Formula, Space group, System, Method, Remark, Result
"P6/mmm NbAu2(11-20) on P-43m Cu3TaS4(110), fit 3", -, -, ML-r²SCAN+rVV10, this method failed a lab check, work of separation 1.6 J/m^2
F40Ge2Mg3Pd15, Pm, -, ML-HSE06, -, estimated VBM–CBM gap 2.0 eV
Ag5BCdS7Si, P21, (001) facet, ML-r²SCAN+rVV10, -, valence band maximum below the vacuum level 5.6 eV
N13Ta9Ti3V3, P2, -, ML-r2SCAN, -, electron-phonon resistivity at 300 K 51 μΩ cm
amorphous Hf54La40Ni6 oxide, -, -, ML-r2SCAN, a learned potential made the glass, static k value 22
Mg5Sc4Al2Te14, Pc, (011) surface, ML-r2SCAN, -, surface energy γ 0.4 J/m^2
NiRh2Ti, P4/mmm, -, ML-r2SCAN, -, shear modulus of elasticity 119 GPa
non-crystalline Hf24.6Ga8Si2.1O65.3, -, -, ML-r²SCAN+rVV10, a learned potential made the glass, density 8.2 g/cm³
Ca2GeN4Si, I-4, "H_i, at the chemical potential limit most favorable to the defect", ML-r²SCAN with HSE06 band edges, further charges may be stable, energy of defect formation with the Fermi level at the gap centre 1.6 eV
non-crystalline Si26.6Ca13.1O48.2N12.1, -, -, ML-r²SCAN+rVV10, a learned potential made the glass, ΔEf -2.7 eV atom⁻¹
P21/m V2O5(001) on Fd-3m La2Zr2O7(110), -, -, ML-r²SCAN+rVV10 with HSE06 band edges, -, band offset VBM(V2O5) − VBM(La2Zr2O7) -1.7 eV
AlCu2GaTe4, I-4, H_i, "an ML model of the study of a defect (r²SCAN, against HSE06's band edges)", further charges may be stable, mid-gap defect formation energy in the most favourable chemical-potential limit 1.7 eV
Au8Cu2Pd3, P2/m, -, ML-r2SCAN, -, shear modulus of elasticity 35 GPa
a-Al2Sn2O7 gate dielectric on InGaSb2, -, -, ML-r²SCAN with hybrid band edges, a learned potential made the glass; this method failed a lab check, ΔEc (barrier for electrons) 0.7 eV
"non-crystalline gallium-germanium-antimony-tellurium (24 at.% Ga, 4 at.% Ge, 23 at.% Sb and 49 at.% Te)", -, -, ML-r²SCAN+rVV10, a learned potential made the glass, ΔEf -0.1 eV atom⁻¹
non-crystalline P17.1Si15.2O56.9N10.8, -, -, ML-r²SCAN with HSE06's shift, a learned potential made the glass; this method failed a lab check, estimated Eg (Tauc) 6.3 eV